Machine-learning estimates, not calculations

At the surrogate DFT-HSE06 level, a pair made of lutetium substituting for hafnium and molybdenum substituting for hafnium (Lu_{Hf}–Mo_{Hf}) in monoclinic hafnium oxide shows a binding energy (positive if they attract) (between neutral defects) of 3.05 eV.
At the ML-DFT-HSE06 level, a vacancy of Al next to a vacancy of Al in θ-Al2O3 (C2/m) shows a binding energy (positive if they attract) (between neutral defects) of 1.12 eV.